Surrogate-model predictions

Crystal & Theory & Remark & Work of separation [J/m^2] \\
\hline
interface between Ni(001) and IrO$_{2}$(110) (rutile structure) & ML-estimated r2SCAN+rVV10 & this method has passed no lab check, and failed one on pairs that react & 3.1 \\
Fm$\bar{3}$m Au(110)/P3$_{1}$21 BaZnO$_{2}$(10$\bar{1}$0) interface & ML-estimated r2SCAN+rVV10 & this method failed a lab check: work of separation & 1.2 \\
P6$_{3}$/mmc NiSb(10$\bar{1}$1)/I4/mcm Ta$_{2}$Si(101) interface & ML-estimated r2SCAN+rVV10 & - & 3.5 \\
Fd-3m PrMg2(100) on Fd-3m NdMg2(100) & ML-estimated r2SCAN+rVV10 & - & 2.3 \\
P$\bar{3}$m1 TiSe$_{2}$(0001)/C2/c CaAl$_{4}$O$_{7}$(100) interface & ML-estimated r2SCAN+rVV10 & this method failed a lab check: work of separation & 0.3 \\
interface between Ca(111) and Ta-terminated Ta$_{2}$B(001) (CuAl2 structure) & ML-estimated r2SCAN+rVV10 & this method has passed no lab check, and failed one on pairs that react & 2.2 \\
Zn(0001) on SnO2-ended BaSnO3(001) (cubic perovskite structure) & ML-estimated r2SCAN+rVV10 & this method failed a lab check: a work of adhesion's change between two substrates & 1.1 \\
Fm$\bar{3}$m Pd(100)/Pm$\bar{3}$m CsAu(110) interface & ML-estimated r2SCAN+rVV10 & this method failed a lab check: work of separation & 1.5 \\
Im-3m V(100) on Fm-3m Fe3Si(100) & ML-estimated r2SCAN+rVV10 & - & 5 \\
F$\bar{4}$3m TbNiSb(100)/Fm$\bar{3}$m PbTe(100) interface & ML-estimated r2SCAN+rVV10 & - & 1.3 \\
I4/m Nb$_{4}$N$_{5}$(100)/P$\bar{4}$2$_{1}$m BaS$_{3}$(100) interface & ML-estimated r2SCAN+rVV10 & this method failed a lab check: work of separation & 2.3 \\
Fm$\bar{3}$m CaS(100)/Pnnm RuSb$_{2}$(010) interface & ML-estimated r2SCAN+rVV10 & - & 0.4 \\
R$\bar{3}$m NaLuS$_{2}$(0001)/Pmn2$_{1}$ Ag$_{3}$PSe$_{4}$(010) interface & ML-estimated r2SCAN+rVV10 & - & 0.4 \\
I41md TaP(001) on Pm-3m KMgH3(110) & ML-estimated r2SCAN+rVV10 & this method failed a lab check: work of separation & 2.5 \\
I4/mcm CuAl$_{2}$(110)/P4/mmm FePd(101) interface & ML-estimated r2SCAN+rVV10 & - & 3.4 \\
P6$_{3}$/mmc MnBi(10$\bar{1}$0)/P$\bar{3}$1m Ta$_{2}$N(11$\bar{2}$$\bar{1}$) interface & ML-estimated r2SCAN+rVV10 & - & 2.1 \\
P63/mcm Y5Ge3(10-10) on P63mc KSnAs(10-10) & ML-estimated r2SCAN+rVV10 & this method failed a lab check: work of separation & 1.6 \\
P6$_{3}$/mmc Ru$_{2}$B$_{3}$(10$\bar{1}$0)/I$\bar{4}$2d MgGeAs$_{2}$(110) interface & ML-estimated r2SCAN+rVV10 & this method failed a lab check: work of separation & 2.1 \\
R$\bar{3}$m CuInO$_{2}$(01$\bar{1}$2)/C2/c SrGa$_{4}$O$_{7}$(110) interface & ML-estimated r2SCAN+rVV10 & - & 1.1 \\
P4/mmm CuAu(001)/Fd$\bar{3}$m LaRh$_{2}$(100) interface & ML-estimated r2SCAN+rVV10 & - & 3.3 \\
Fm$\bar{3}$m Au(100)/R3m NiS(10$\bar{1}$1) interface & ML-estimated r2SCAN+rVV10 & - & 1.5 \\
P6$_{3}$/mmc Ti$_{2}$InN(0001)/I4/mmm TiGa$_{3}$(001) interface & ML-estimated r2SCAN+rVV10 & - & 4.3 \\
Im$\bar{3}$m W(110)/F$\bar{4}$3m SiGe(110) interface & ML-estimated r2SCAN+rVV10 & this method failed a lab check: work of separation & 3.8 \\
P4/nmm Ta$_{2}$Se(001)/Cmc2$_{1}$ Al$_{4}$CO$_{4}$(010) interface & ML-estimated r2SCAN+rVV10 & this method failed a lab check: work of separation & 0.2 \\
P4/mbm YB$_{4}$(110)/Cmcm Pd$_{3}$Te$_{2}$(021) interface & ML-estimated r2SCAN+rVV10 & - & 2.9 \\
Pnma ZrGe(110)/F$\bar{4}$3m TbNiSb(110) interface & ML-estimated r2SCAN+rVV10 & this method failed a lab check: work of separation & 2 \\
P4/mmm TiAl(101) on P-4m2 Si3Ge(110) [diamond structure (100)] & ML-estimated r2SCAN+rVV10 & this method failed a lab check: work of separation & 2.7 \\
Cmcm YGe$_{3}$(010)/C2/m Pt$_{3}$Si(11$\bar{1}$) interface & ML-estimated r2SCAN+rVV10 & - & 3.2 \\
Fm$\bar{3}$m BaS(100)/P4/nmm PrOCl(001) interface & ML-estimated r2SCAN+rVV10 & - & 0.3 \\
interface between Sr(001) and TiO2-terminated BaTiO$_{3}$(001) (cubic perovskite structure) & ML-estimated r2SCAN+rVV10 & this method failed a lab check: a work of adhesion's change between two substrates & 2.2 \\
Fm-3m Co2FeAl(111) on Pnnm InS(010) & ML-estimated r2SCAN+rVV10 & this method failed a lab check: work of separation & 2.7 \\
I4/mmm TiH$_{2}$(101)/P6$_{3}$/mmc Zr$_{3}$Al$_{3}$C$_{5}$(0001) interface & ML-estimated r2SCAN+rVV10 & - & 1.9 \\